In0.5625Ga0.4375As0.8125Sb0.1875/In0.125Al0.4375Ga0.4375Sb heterostructure (substrate: InAs0.75P0.25(001)) by ML-HSE06+SOC (remark: this method failed a lab check) => electron barrier from the first layer into the second 1.1 eV
AlGaP (93.75% Al)/AlAsSb (50% Sb) heterostructure (substrate: InP(110)) by ML-HSE06+SOC (remark: this method failed a lab check) => electron barrier from the first layer into the second 0.5 eV
Al0.0625Ga0.9375As0.4375Sb0.5625/In0.75Al0.25As0.625P0.375 heterostructure (substrate: In0.5Al0.5As(001)) by ML-HSE06+SOC (remark: this method failed a lab check) => electron barrier from the first layer into the second -0.2 eV
InAlAs (81.25% In)/Cd0.5625Mg0.4375S0.0625Se0.9375 heterostructure (substrate: GaAs(110)) by ML-HSE06+SOC (remark: this method failed a lab check) => electron barrier from the first layer into the second 0.1 eV
GaAsSb (43.75% Sb)/InP heterostructure (substrate: AlAs0.875P0.125(001)) by ML-HSE06+SOC (remark: this method failed a lab check) => electron barrier from the first layer into the second -0.3 eV
InAlAs (75% In)/AlPSb (68.75% Sb) heterostructure (substrate: In0.625Al0.375As0.4375P0.5625(001)) by ML-HSE06+SOC (remark: this method failed a lab check) => electron barrier from the first layer into the second 0.5 eV
In0.125Al0.3125Ga0.5625As0.375P0.625/In0.1875Al0.8125As0.875Sb0.125 heterostructure (substrate: GaAs(001)) by ML-HSE06+SOC (remark: this method failed a lab check) => electron barrier from the first layer into the second -0.1 eV
GaAs/Zn0.4375Cd0.3125Mg0.25S0.125Se0.875 heterostructure (substrate: In0.25Al0.75P(001)) by ML-HSE06+SOC (remark: this method failed a lab check) => electron barrier from the first layer into the second -0.2 eV